Surrogate-model predictions for materials that may not exist (not first-principles results):

With ML-DFT-r2SCAN, we obtain for a Ta3Y gate on ZrO2 (remark: a learned potential made the glass; this method failed a lab check) a gate electrode EWF of 3.61 eV. With ML-DFT-r2SCAN, we obtain for CoMo on amorphous HfO2 (remark: a learned potential made the glass; this method failed a lab check) a gate electrode EWF of 4.06 eV. With ML-DFT-r2SCAN, we obtain for an Al3Mo gate on ZrO2 (remark: a learned potential made the glass; this method failed a lab check) a gate electrode EWF of 3.68 eV. With ML-DFT-r2SCAN, we obtain for a CdRu gate on SiO2 (remark: a learned potential made the glass; this method failed a lab check) a gate electrode EWF of 3.75 eV. With ML-DFT-r2SCAN, we obtain for Zn3Al on amorphous HfO2 (remark: a learned potential made the glass; this method failed a lab check) a gate electrode EWF of 3.60 eV. Calculations on a MgTi gate on HfSiO4, with 2 O/nm² at the interface with ML-DFT-r2SCAN (remark: a learned potential made the glass; this method failed a lab check) yield a gate electrode EWF of 3.78 eV. Calculations on an Al3Co gate on ZrO2, with 2 O/nm² at the interface with ML-DFT-r2SCAN (remark: a learned potential made the glass; this method failed a lab check) yield a gate electrode EWF of 3.63 eV. Calculations on a LaV gate on ZrO2 with ML-DFT-r2SCAN (remark: a learned potential made the glass; this method failed a lab check) yield a gate electrode EWF of 3.57 eV. With ML-DFT-r2SCAN, we obtain for a Pd3Mn gate on HfSiO4 (remark: a learned potential made the glass; this method failed a lab check) a gate electrode EWF of 4.90 eV. Calculations on a Sb3Hf gate on Al2O3, with 4.5 O/nm² at the interface with ML-DFT-r2SCAN (remark: a learned potential made the glass; this method failed a lab check) yield a gate electrode EWF of 4.63 eV. Calculations on a crystalline ReTi gate on ZrO2, with 4.5 O/nm² at the interface with ML-DFT-r2SCAN (remark: a learned potential made the glass; this method failed a lab check) yield a gate electrode EWF of 3.83 eV. With ML-DFT-r2SCAN, we obtain for crystalline Cr3Mo on amorphous Al2O3 with 4.5 O/nm² between them (remark: a learned potential made the glass; this method failed a lab check) a gate electrode EWF of 4.43 eV. Calculations on a crystalline W3SiC4 gate on HfO2, with 2 O/nm² at the interface with ML-DFT-r2SCAN (remark: a learned potential made the glass; this method failed a lab check) yield a gate electrode EWF of 4.73 eV. Calculations on a MnW gate on ZrO2 with ML-DFT-r2SCAN (remark: a learned potential made the glass; this method failed a lab check) yield a gate electrode EWF of 4.11 eV. Calculations on a Ta3Lu gate on ZrO2 with ML-DFT-r2SCAN (remark: a learned potential made the glass; this method failed a lab check) yield a gate electrode EWF of 3.66 eV. Calculations on a Rh3Fe gate on HfO2 with ML-DFT-r2SCAN (remark: a learned potential made the glass; this method failed a lab check) yield a gate electrode EWF of 4.59 eV.